ZnMnO2 (R-3m); ML-r²SCAN+U; formation energy: -1.8 eV per atom
CdCu4SnPo2Te3S (P4mm); ML-r2SCAN; formation energy: -0.2 eV per atom
Sr6P2NCl3 (P-1); ML-r²SCAN+rVV10; formation energy: -1.9 eV per atom
VPdPtAg (Pmmm); ML-r2SCAN; formation energy: -0.3 eV per atom
CrFe6Al3 (P21/m); ML-r2SCAN; formation energy: -0.1 eV per atom
Nb4P3Te (P-31m); ML-r²SCAN+rVV10; formation energy: -0.9 eV per atom
MgGa2SiO6 (Cmcm); ML-r2SCAN; formation energy: -2.5 eV per atom
Ti7MnC7H (F-43m); ML-r2SCAN; formation energy: -0.8 eV per atom
CuAgBiSbPd2 (P63/mmc); ML-r²SCAN+rVV10; formation energy: -0.1 eV per atom
Cs6CH2Br3 (C2/m); ML-r²SCAN+rVV10; formation energy: -1.1 eV per atom
LaY3O6 (R3); ML-r2SCAN; formation energy: -3.8 eV per atom
KNa2 (P63/mmc); ML-r2SCAN; formation energy: 0.0 eV per atom
YTaN (P4/nmm); ML-r2SCAN; formation energy: -1.2 eV per atom
FrKRb5Sb2P2Au5 (P1); ML-r²SCAN+rVV10; formation energy: -0.5 eV per atom
BaYMgCoO5 (P-1); ML-r²SCAN+U; formation energy: -2.8 eV per atom
Ag6Cd3P4Se9S3 (P21); ML-r2SCAN; formation energy: -0.3 eV per atom